These calculated values have been blurred a little, so none is exact

As on N's site next to Ca on Ga's site in wurtzite GaN was studied in approximate HSE06 (remark: As_N–Ca_Ga can rearrange into a lower defect), where its binding energy of the complex formed via As_N(0) + Ca_Ga(0) → As_N–Ca_Ga(0) equals 0.07 eV.